Surrogate-model predictions for real and hypothetical materials

[ML-r2SCAN+U shifted to the HSE06 gap] Al2CaO4 (Cmcm, no. 63): n at 589 nm = 1.79
[ML-r2SCAN] VCdO3F (P21/m, no. 11), evaluated at temperature T = 300 K: CV per unit volume = 2.58 MJ/(m³ K)
[ML-r2SCAN] Y2Zr3 (C2/c): binding energy per atom relative to free atoms (SOC included) = 4.92 eV per atom
[ML-r2SCAN] Zn15SnRh4 (P4/mmm, no. 123): ε2^inter(1.25 eV) = 22.5